Values estimated by a neural network for known or invented materials (not first-principles results):

In15Mg15Pt2Sn7Y [Pmm2] was studied in ML-r2SCAN, where its unscreened Drude plasma energy equals 4.6 eV.
Within ML-r2SCAN, WMoSi2P6 [P-3m1] (at 300 K) is found to have a ρc_v of 1.9 MJ/(m³ K).
Within ML-HSE06, a substitutional N impurity at the Te site (N_{Te}) in AgAl3As2Te2 [P-4m2] (remark: further charges may be stable) is found to have a transition level ε(0/1-) measured down from the CBM of 1.5 eV.
The (100) surface of Tl2ZnS4 [Fd-3m] (from the bulk band edges) was studied in ML-r2SCAN+rVV10, where its EA equals 5.7 eV.
Within ML-r2SCAN+U shifted to the HSE06 gap, Al2SiO5 [Pmmn] is found to have a birefringence at 589 nm of 0.015.
A substitutional F impurity at the Se site (F_{Se}) in Cu2MgSSe3Si [Cm] (at the allowed chemical potentials that minimize its formation energy) was studied in ML-r2SCAN with HSE06 band edges (remark: further charges may be stable), where its E_form at the VBM (q = 0) equals 2.7 eV.
F2Zn [P6_3/mmc] was studied in ML-r2SCAN, where its me* in the ab plane equals 0.5 m0.
Within ML-r2SCAN, CaO6WZn2 [R3] is found to have a maximum thickness-mode electromechanical coupling coefficient k_t² of 7.1 %.